## Ca4Zr3TiO12 [P4/mmm]
ML-HSE06 with spin-orbit coupling where it matters, over all directions results
mean electron mass: 0.95 electron masses

## rutile-structured SnO2(100) covered by TiN(001)
ML-r²SCAN+rVV10 with HSE06 band edges results
electron barrier: -0.66 eV

## I4/mmm Sm2O2Te(101) on P-3m1 SrZn2As2(10-11)
ML-r²SCAN+rVV10 results
remark: this method failed a lab check
work of separation: 0.90 J/m²

## monoclinic Hf2Se10Te2W [C2/c]
ML-r²SCAN+rVV10 results
remark: without LO-TO splitting
top optical phonon: 266 cm⁻¹

## β-Al1.5In0.5O3/β-Al1.25Ga0.75O3 on β-Al0.5Ga1.5O3(010)
an ML model of a dielectric-dependent hybrid + spin-orbit coupling results
remark: this method failed a lab check
hole barrier from the first layer into the second: -0.16 eV

## AlAs0.75P0.25–Al0.1875Ga0.8125As heterointerface, (001) orientation, at the in-plane lattice constant of GaAs
ML-HSE06 + spin-orbit coupling results
remark: this method failed a lab check
hole barrier from the first layer into the second: -0.57 eV

## triclinic Cr4La3O16Y [P1]
ML-r²SCAN results
remark: without LO-TO splitting
top optical phonon: 889 cm⁻¹

## tetragonal As2Cd2LaO2Pu [P4mm], evaluated at temperature T = 300 K
ML-r²SCAN results
isotopically pure lattice thermal conductivity: 3.24 W/(m K)

## orthorhombic AsCo2Sb [Pmmn]
ML-r²SCAN results
shear modulus: 75 GPa

## rhombohedral AgFO2Sr2 [R-3m]
ML-r²SCAN results
static permittivity: 7.9

## tetragonal Ba25Bi9Mo2O14 [I4/mmm], (001)-oriented surface
an ML model of the study of adsorption in HSE06 (starting from r²SCAN+rVV10's structures) results
adsorption energy of S by HSE06: -2.14 eV

## trigonal AlAsBeTe [P3m1]
ML-r²SCAN+rVV10 results
predicted band gap: 2.06 eV

## tetragonal CdCs2MnS3 [P-4m2]
ML-HSE results
predicted band gap: 2.95 eV

## monoclinic GdO24Sc15 [C2], (001)-oriented surface
ML-r²SCAN results
adsorption energy of OH by r2SCAN: 0.72 eV

## Li2AsBO4 [I-4]
ML-r²SCAN results
predicted band gap: 4.23 eV

## orthorhombic La4Mg3Si2 [Amm2], (001)-oriented surface
ML-r²SCAN results
surface energy: 0.76 J/m²

## amorphous SiO2/HfO2 with an oxide layer of 50% La and 50% Pm
ML-r²SCAN results
remark: a learned potential made the glass; this method failed a lab check; the HfO2 is largely crystalline
threshold shift: -0.608 V

## La2ReO5 [I4/m], (001) surface
an ML model of the study of adsorption in HSE06+D4 (starting from r²SCAN's structures) results
adsorption energy of H by HSE06+D4: -0.28 eV

## monoclinic As5Cu9Ni6O5Se15 [P21]
ML-r²SCAN results
shear modulus: 27.2 GPa

## P2/c GdTaO4(001) on F-43m CdS(110)
ML-r²SCAN+rVV10 with HSE06 band edges results
remark: 4f levels left out
valence offset (film less substrate): -1.85 eV

## monoclinic Mg15Se11Te4 [P21]
ML-DD-r²SCANH with spin-orbit coupling results
predicted band gap: 3.88 eV

## triclinic As8CdMg3Si4 [P-1]
an ML model of an optimally tuned hybrid with spin-orbit coupling results
predicted band gap: 1.94 eV

## hexagonal Lu3O12TeY3 [P-6]
ML-r²SCAN+rVV10 results
energy of formation: -3.38 eV per atom

## monoclinic Al2BaGa2O8Ra [P21]
ML-r²SCAN+rVV10 results
remark: without LO-TO splitting
top optical phonon: 871 cm⁻¹

## monoclinic Ag2La4N [C2/m], (11-2)-oriented surface
ML-LDA results
work function: 3.08 eV

## a-Al2Ca2O5/Si
ML-r²SCAN with hybrid band edges results
remark: a learned potential made the glass; this method failed a lab check
electron barrier: 1.67 eV

## monoclinic Bi2Cs3O12Ta3 [P21/m]
ML-r²SCAN+rVV10 results
energy of formation: -2.50 eV per atom

## NbRh3 on AlSb(001)
ML-r²SCAN with HSE06 band edges results
remark: this method failed a lab check
electron barrier: 1.09 eV

## Zr3Mo2Au8O9 [R3m]
ML-r²SCAN results
predicted band gap: 0.00 eV

## ScSi(001) deposited on InP(110)
ML-r²SCAN+rVV10 results
remark: this method failed a lab check
work of separation: 1.33 J/m²

## trigonal SiO2(01-11) covered by RbO(001)
ML-r²SCAN+rVV10 with HSE06 band edges results
valence offset (film less substrate): 6.09 eV

## ZnAlPSe [R3m], N on P's site
an ML model of the study of a defect (r²SCAN, against HSE06's band edges, with one trapped carrier's self-interaction removed) results
remark: further charges may be stable
defect's formation energy in mid-gap, under the growth that favours it: 1.89 eV